CoGeTe (Pbca) | ML-r2SCAN+rVV10 | CBM effective mass: 1.05 mₑ
C30H30Gd2Cl2O16 (P-1) | ML-r2SCAN+rVV10 | CBM effective mass: 14.2 mₑ